According to ML-r2SCAN shifted to the HSE06 gap, Lu$_2$Sn$_4$O$_7$ in P2$_1$ has an ideal solar cell efficiency for a 0.5 μm thick absorber with direct absorption only of 9 %. At the ML-DFT (r2SCAN) level, CeZr$_2$Ga in Cmcm shows a Poisson's ratio of 0.31. At the ML-DFT (r2SCAN) level, orthorhombic La3Mg2ZnInNi6 in Pmm2, #25 shows an interband contribution to ε$_2$ at 1 eV of 36. At the ML-HSE06+SOC level, a MgSe/AlSb$_{0.875}$As$_{0.125}$ heterostructure grown on GaSb(001) shows an estimated bandgap of the second layer of 1.5 eV. At the ML-DFT (r2SCAN) level, SrPdP$_2$ in Cmcm shows a L* of 73. According to ML-DFT (r2SCAN), Y$_2$CuZn$_2$ in C2/m has a lowest principal unscreened plasma frequency of 2.4 eV. At the ML-DFT (r2SCAN) level, CaCr4Ag5 in P4/mmm shows a reflectance trough wavelength of 486 nm. According to ML-r2SCAN+rVV10 shifted to the HSE06 gap, Zn$_2$In$_2$S$_5$ in R3m has a birefringence Δn at 589 nm of 0.3.